Surrogate-model predictions

rutile RuO$_{2}$(100) on a half-Heusler ZrCoBi(110) substrate | ML-r2SCAN+rVV10 (remark: this method failed a lab check: work of separation) | W$_{sep}$ 3.29 J m⁻²
trigonal La₂O₂S(0001)/cubic Tl₂PtCl₆(110) interface | ML-r2SCAN+rVV10 | W$_{sep}$ 0.29 J m⁻²
cubic PtSn$_{2}$(111) on a rhombohedral RbSmS$_{2}$(10$\bar{1}$4) substrate | ML-r2SCAN+rVV10 (remark: this method failed a lab check: work of separation) | W$_{sep}$ 0.58 J m⁻²
Pm-3m BaSnO3(100) on I-42d CuAlTe2(110) | ML-r2SCAN+rVV10 | W$_{sep}$ 1.41 J m⁻²
hexagonal YGa$_{2}$(11$\bar{2}$0) on an orthorhombic TaVO$_{5}$(010) substrate | ML-r2SCAN+rVV10 (remark: this method failed a lab check: work of separation) | W$_{sep}$ 1.51 J m⁻²
trigonal Sc$_{2}$C(0001) on an orthorhombic BaAg$_{2}$(011) substrate | ML-r2SCAN+rVV10 | W$_{sep}$ 1.53 J m⁻²
CuAu(101) on ZrO2(001) (baddeleyite structure) | ML-r2SCAN+rVV10 (remark: this method failed a lab check: a work of adhesion's change between two substrates) | W$_{sep}$ 1.05 J m⁻²
TiN(001) bonded to HfSiO$_{4}$(100) | ML-r2SCAN+rVV10 (remark: this method failed a lab check: a work of adhesion's change between two substrates) | W$_{sep}$ 0.77 J m⁻²
hexagonal Ti$_{5}$Si$_{3}$(10$\bar{1}$1) on a trigonal CaMg$_{2}$Bi$_{2}$(10$\bar{1}$1) substrate | ML-r2SCAN+rVV10 (remark: this method failed a lab check: work of separation) | W$_{sep}$ 1.59 J m⁻²
P-62m Pd2Si(0001) on P63mc AlN(0001)A | ML-r2SCAN+rVV10 (remark: this method failed a lab check: work of separation) | W$_{sep}$ 2.53 J m⁻²
P-3m1 ThCu2P2(0001) on I4/mcm KN3(100) | ML-r2SCAN+rVV10 | W$_{sep}$ 0.5 J m⁻²
antiperovskite Ti$_{3}$InN(100) on a cubic MgAu(110) substrate | ML-r2SCAN+rVV10 | W$_{sep}$ 2.14 J m⁻²
Pm-3m NdHg(100) on Fm-3m Ir(111) | ML-r2SCAN+rVV10 | W$_{sep}$ 3.94 J m⁻²
cubic ScPt(110) on a fcc Pt(110) substrate | ML-r2SCAN+rVV10 | W$_{sep}$ 4.33 J m⁻²
Cmcm CrB(021) on Pm-3n W(110) | ML-r2SCAN+rVV10 | W$_{sep}$ 6.4 J m⁻²
orthorhombic Sr$_{3}$Sn$_{2}$O$_{7}$(100) on a half-Heusler LiAlSi(100) substrate | ML-r2SCAN+rVV10 | W$_{sep}$ 2.07 J m⁻²
Heusler Co$_{2}$MnSn(100) on a cubic InP(100) substrate | ML-r2SCAN+rVV10 (remark: this method failed a lab check: work of separation) | W$_{sep}$ 3.15 J m⁻²
tetragonal WSi$_{2}$(101) on a trigonal Ta$_{2}$C(10$\bar{1}$0) substrate | ML-r2SCAN+rVV10 | W$_{sep}$ 4.83 J m⁻²
tetragonal Pd$_{4}$S(110) on a fcc Rh(110) substrate | ML-r2SCAN+rVV10 | W$_{sep}$ 4.24 J m⁻²
Tl(0001) bonded to TaB(101) | ML-r2SCAN+rVV10 (remark: this method has passed no lab check, and failed one on pairs that react) | W$_{sep}$ 1.76 J m⁻²
trigonal Ti$_{6}$O(0001) on a cubic YbHg(100) substrate | ML-r2SCAN+rVV10 | W$_{sep}$ 2.91 J m⁻²
Imm2 Cu2SnTe3(010) on P6/mmm AlB2(10-12) | ML-r2SCAN+rVV10 | W$_{sep}$ 1.19 J m⁻²
tetragonal W$_{5}$Si$_{3}$(101) on a rhombohedral MoS$_{2}$(0001) substrate | ML-r2SCAN+rVV10 (remark: this method failed a lab check: work of separation) | W$_{sep}$ 1.09 J m⁻²
cubic ZrRh$_{3}$(111) on a L21 Co$_{2}$FeAl(100) substrate | ML-r2SCAN+rVV10 | W$_{sep}$ 4.23 J m⁻²
hexagonal BaAg$_{5}$(11$\bar{2}$1) on an A15 Nb$_{3}$Au(100) substrate | ML-r2SCAN+rVV10 | W$_{sep}$ 2.49 J m⁻²
orthorhombic Ag$_{3}$Sn(100) on a hcp Tl(10$\bar{1}$0) substrate | ML-r2SCAN+rVV10 | W$_{sep}$ 1.12 J m⁻²
Heusler Co$_{2}$MnGe(100) on a cubic Ge(111) substrate | ML-r2SCAN+rVV10 (remark: this method failed a lab check: work of separation) | W$_{sep}$ 3.03 J m⁻²
cubic NaBr(100) on a half-Heusler VFeSb(110) substrate | ML-r2SCAN+rVV10 | W$_{sep}$ 0.49 J m⁻²
Fm-3m PbSe(100) on I-4 Cu2ZnGeTe4(001) | ML-r2SCAN+rVV10 | W$_{sep}$ 0.67 J m⁻²
CrB-type TaB(010) on an orthorhombic Ir$_{2}$Si(001) substrate | ML-r2SCAN+rVV10 | W$_{sep}$ 5.59 J m⁻²
Fm-3m Rb2Se(111) on Fm-3m Na2Te(111) | ML-r2SCAN+rVV10 | W$_{sep}$ 0.32 J m⁻²
L12 HfIr$_{3}$(100) on an orthorhombic PtGeSe(010) substrate | ML-r2SCAN+rVV10 (remark: this method failed a lab check: work of separation) | W$_{sep}$ 2.71 J m⁻²